Q: What does ML-r2SCAN+rVV10 give for orthorhombic iron palladium thorium sulfide FePdThS5 [Pna21, orthorhombic]?
A: The lowest energy among non-FM spin configurations, referenced to FM is -120 meV per magnetic atom.